compound	space group	case	theory	result
Ta$_5$VSn$_2$	P$\bar{4}$m2, no. 115	neutral vanadium vacancy, V-rich	ML-DFT (r2SCAN)	E$_{form}$ 1.98 eV
Fe$_2$O$_3$ (0001) (R$\bar{3}$c)/BiVO$_4$ (010) (C2/c) interface	-	-	ML-r²SCAN+rVV10 with HSE06 band edges	ΔE$_v$ (film relative to the substrate) 0.83 eV
(001) MgHf$_2$N$_3$ surface	Pnma, no. 62	-	ML-r²SCAN+rVV10	E$_{vac}$ − E$_F$ 2.20 eV
film of Bi (0001) on ZnAl$_2$O$_4$ (001)	-	-	ML-r²SCAN+rVV10 with HSE06 band edges	Schottky barrier height for electrons 2.68 eV